A neutral missing platinum atom (v_{Pt}) in tetragonal PtGa5 (space group I4/mcm, tetragonal) (platinum chemical potential at its upper limit) was studied in ML-r²SCAN, where its total magnetic moment change ΔM equals 0.00 μ_B.

A neutral Se vacancy in SnSe (space group Pnma) (Se-rich) was studied in ML-r2SCAN+rVV10, where its total magnetic moment change ΔM equals 0.00 μ_B.

Within ML-r²SCAN, a neutral missing gold atom (v_{Au}) in orthorhombic AuRh (space group Cmcm, orthorhombic) (gold chemical potential at its upper limit) is found to have a total magnetic moment change ΔM of 0.04 μ_B.

Within ML-r2SCAN+U, a neutral missing palladium atom (v_{Pd}) in orthorhombic Pd4Fe4O11 (space group Cmmm, orthorhombic) (palladium chemical potential at its upper limit) is found to have a total magnetic moment change ΔM of 0.10 μ_B.

Within ML-r²SCAN, a neutral missing gold atom (v_{Au}) in tetragonal BiTe5Pd5Au (space group I4mm, tetragonal) (gold chemical potential at its upper limit) is found to have a total magnetic moment change ΔM of 0.00 μ_B.

Within ML-r2SCAN+rVV10, a neutral missing sulfur atom (v_{S}) in trigonal ordered ZnTe0.5S0.5 (space group P3m1, trigonal) (sulfur chemical potential at its upper limit) is found to have a total magnetic moment change ΔM of 0.01 μ_B.

Within ML-r²SCAN, a neutral missing gold atom (v_{Au}) in triclinic Si5P5Pd6Au6 (space group P1, triclinic) (gold chemical potential at its upper limit) is found to have a total magnetic moment change ΔM of 0.00 μ_B.

A neutral Ti vacancy in Ti3Mg3N (space group Fd-3m) (Ti-rich) was studied in ML-r²SCAN, where its total magnetic moment change ΔM equals 0.01 μ_B.

A neutral missing tungsten atom (v_{W}) in tetragonal BaWS4 (space group I41/a, tetragonal) (tungsten chemical potential at its upper limit) was studied in ML-r²SCAN, where its total magnetic moment change ΔM equals 0.01 μ_B.

Within ML-r²SCAN, a neutral missing aluminum atom (v_{Al}) in tetragonal AlTiN2 (space group P4/mmm, tetragonal) (aluminum chemical potential at its upper limit) is found to have a total magnetic moment change ΔM of -0.02 μ_B.

A neutral missing barium atom (v_{Ba}) in tetragonal BaRu2Ga2C (space group P4/mmm, tetragonal) (barium chemical potential at its upper limit) was studied in ML-r²SCAN, where its total magnetic moment change ΔM equals 0.00 μ_B.

Within ML-r²SCAN, a neutral missing indium atom (v_{In}) in orthorhombic Mg2Be2In4CO8 (space group Pmma, orthorhombic) (indium chemical potential at its upper limit) is found to have a total magnetic moment change ΔM of 1.05 μ_B.